Surrogate-model predictions for materials that may not exist (not simulated directly).

Compound & Symmetry & Theory & Result \\
\hline
CoHf$_6$C$_4$ & Cmcm, No. 63 & ML-r2SCAN & abs((N_↑ − N_↓)/(N_↑ + N_↓)) at E$_F$ 1.3 % \\
Ba$_2$RhPt$_3$Sb$_4$ & P-4m2, No. 115 & ML-r2SCAN & visible light transmission (VLT) through a 10 nm film 41.0 % \\